# A fitted model's guesses for materials that may not exist (not calculations)

With ML-r²SCAN, we obtain for Mo3NRe2 (space group P4_132, No. 213) a density of 13.7 g/cm³.